Estimates, from a fitted model

Each compound, then its ML-estimated elastic stiffness constant C11 [GPa]
Co0.2Mn0.8O is 210
Ho0.08Yb1.92O3 is 240
Pb0.8Sn0.2 [Fm-3m] is 51
Cr2.9Y0.1P [I-4] is 240
Nb0.3Mo0.7 is 380
Ba3Zn6InSbAs6 is 100
Sn0.1991Ge0.7965Te [Fm-3m] is 90
cobalt(II) telluride is 140
NiHgO2 is 160
SrBr2O6 is 56
EuP2Os2 is 260
Lu3Fe5O12 is 260
NaSrIF2 is 64
Ir2VGe is 330
Ag3FeSe3 is 50
Bi2Te2.91S0.09 [R-3m] is 70